Task: estimate the ML-DFT (LDA) result for CdAl2B3 (space group P-3m1).
Answer: bulk modulus B0 121 GPa

Q: What does ML-r2SCAN+rVV10 give for La4O2NTe2F (space group C222)?
A: The bulk modulus B0 is 70 GPa.